{"compound": "ZrCo2", "space_group": "P6/mmm", "system": "neutral cobalt vacancy defect, Co-rich conditions", "method": "ML-DFT-r2SCAN", "defect formation enthalpy ΔH_f [eV]": 1.40}
{"compound": "Rb2NaVS4", "space_group": "Fddd", "system": "neutral sulfur vacancy defect, S-rich conditions", "method": "ML-r2SCAN+rVV10", "defect formation enthalpy ΔH_f [eV]": 3.28}
{"compound": "K3Sr3Tl2", "space_group": "Cmcm", "system": "neutral potassium vacancy defect, K-rich conditions", "method": "ML-DFT-r2SCAN", "defect formation enthalpy ΔH_f [eV]": 0.59}
{"compound": "Sc6Ga2CN", "space_group": "C2/m", "system": "neutral nitrogen vacancy defect, N-rich conditions", "method": "ML-DFT-r2SCAN", "defect formation enthalpy ΔH_f [eV]": 4.83}
{"compound": "Ba4Ga4MoRh3", "space_group": "Pmm2", "system": "neutral Rh vacancy, Rh-rich", "method": "ML-DFT-r2SCAN", "defect formation enthalpy ΔH_f [eV]": 1.34}
{"compound": "In2Se2S", "space_group": "C2/m", "system": "neutral sulfur vacancy defect, S-rich conditions", "method": "ML-r2SCAN+rVV10", "defect formation enthalpy ΔH_f [eV]": 2.25}
{"compound": "ordered In1.2Ga0.8Si0.4Ge0.6Te", "space_group": "P-1", "system": "neutral tellurium vacancy defect, Te-rich conditions", "method": "ML-DFT-r2SCAN", "defect formation enthalpy ΔH_f [eV]": 2.46}
{"compound": "Ra4Ta2O9", "space_group": "P6_3/m", "system": "neutral oxygen vacancy defect, O-rich conditions", "method": "ML-DFT-r2SCAN", "defect formation enthalpy ΔH_f [eV]": 6.11}
{"compound": "Ta2ZnCu3O10", "space_group": "Pbca", "system": "neutral copper vacancy defect, Cu-rich conditions", "method": "ML-r2SCAN+U", "defect formation enthalpy ΔH_f [eV]": 3.60}
{"compound": "Ba2Y2Zr2AlInN2", "space_group": "P3m1", "system": "neutral N vacancy, N-rich", "method": "ML-DFT-r2SCAN", "defect formation enthalpy ΔH_f [eV]": 4.42}
{"compound": "Tc2Os3C", "space_group": "P-6m2", "system": "neutral Os vacancy, Os-rich", "method": "ML-DFT-r2SCAN", "defect formation enthalpy ΔH_f [eV]": 3.25}
{"compound": "MgAl3Y4N8", "space_group": "I4/mmm", "system": "neutral nitrogen vacancy defect, N-rich conditions", "method": "ML-DFT-r2SCAN", "defect formation enthalpy ΔH_f [eV]": -0.57}
{"compound": "ScVO4", "space_group": "Pbcn", "system": "neutral oxygen vacancy defect, O-rich conditions", "method": "ML-DFT-r2SCAN", "defect formation enthalpy ΔH_f [eV]": 4.15}
{"compound": "Mg2Ni2Ge3", "space_group": "C2/m", "system": "neutral magnesium vacancy defect, Mg-rich conditions", "method": "ML-DFT-r2SCAN", "defect formation enthalpy ΔH_f [eV]": 1.01}
{"compound": "CaMn2P2", "space_group": "R-3", "system": "neutral phosphorus vacancy defect, P-rich conditions", "method": "ML-DFT-r2SCAN", "defect formation enthalpy ΔH_f [eV]": 3.68}
{"compound": "Sm2Ni5Cu5", "space_group": "Cmmm", "system": "neutral copper vacancy defect, Cu-rich conditions", "method": "ML-DFT-r2SCAN", "defect formation enthalpy ΔH_f [eV]": 1.20}
{"compound": "AgMn2Te4", "space_group": "Fd-3m", "system": "neutral silver vacancy defect, Ag-rich conditions", "method": "ML-DFT-r2SCAN", "defect formation enthalpy ΔH_f [eV]": 0.69}
{"compound": "La5P4Te", "space_group": "Immm", "system": "neutral lanthanum vacancy defect, La-rich conditions", "method": "ML-DFT-r2SCAN", "defect formation enthalpy ΔH_f [eV]": 5.04}
{"compound": "C14H12KN5O8", "space_group": "Aea2", "system": "neutral potassium vacancy defect, K-rich conditions", "method": "ML-r2SCAN+rVV10", "defect formation enthalpy ΔH_f [eV]": 5.08}
{"compound": "PbB2O4", "space_group": "Pbcn", "system": "neutral oxygen vacancy defect, O-rich conditions", "method": "ML-DFT-r2SCAN", "defect formation enthalpy ΔH_f [eV]": 5.73}
{"compound": "YCrTiO6", "space_group": "Cc", "system": "neutral titanium vacancy defect, Ti-rich conditions", "method": "ML-DFT-r2SCAN", "defect formation enthalpy ΔH_f [eV]": 11.92}
{"compound": "MnGaAsO5", "space_group": "Pnnm", "system": "neutral O vacancy, O-rich", "method": "ML-r2SCAN+U", "defect formation enthalpy ΔH_f [eV]": 2.28}
{"compound": "CsTlCdF6", "space_group": "Imma", "system": "neutral cesium vacancy defect, Cs-rich conditions", "method": "ML-DFT-r2SCAN", "defect formation enthalpy ΔH_f [eV]": 6.54}
{"compound": "Sr5In2PdN6", "space_group": "Amm2", "system": "neutral N vacancy, N-rich", "method": "ML-DFT-r2SCAN", "defect formation enthalpy ΔH_f [eV]": 0.33}
{"compound": "Sr3YAsSe3", "space_group": "I-43m", "system": "neutral selenium vacancy defect, Se-rich conditions", "method": "ML-r2SCAN+rVV10", "defect formation enthalpy ΔH_f [eV]": 5.11}
{"compound": "LaTi2", "space_group": "P6/mmm", "system": "neutral lanthanum vacancy defect, La-rich conditions", "method": "ML-DFT-r2SCAN", "defect formation enthalpy ΔH_f [eV]": 2.18}
{"compound": "SrLaNiFeI6", "space_group": "Cm", "system": "neutral iodine vacancy defect, I-rich conditions", "method": "ML-r2SCAN+rVV10", "defect formation enthalpy ΔH_f [eV]": 2.65}
{"compound": "Sc5Mg2Ni2Pd", "space_group": "P4/mbm", "system": "neutral Ni vacancy, Ni-rich", "method": "ML-DFT-r2SCAN", "defect formation enthalpy ΔH_f [eV]": 1.40}
{"compound": "Li5Nb4SbF30", "space_group": "Cc", "system": "neutral fluorine vacancy defect, F-rich conditions", "method": "ML-r2SCAN+rVV10", "defect formation enthalpy ΔH_f [eV]": 3.65}
{"compound": "Eu2ZnVO2Se2", "space_group": "P3m1", "system": "neutral oxygen vacancy defect, O-rich conditions", "method": "ML-DFT-r2SCAN", "defect formation enthalpy ΔH_f [eV]": 5.64}
{"compound": "MgCoFeO4", "space_group": "Imma", "system": "neutral magnesium vacancy defect, Mg-rich conditions", "method": "ML-r2SCAN+U", "defect formation enthalpy ΔH_f [eV]": 7.60}
{"compound": "ScSe", "space_group": "P6_3/mmc", "system": "neutral selenium vacancy defect, Se-rich conditions", "method": "ML-r2SCAN+rVV10", "defect formation enthalpy ΔH_f [eV]": 4.68}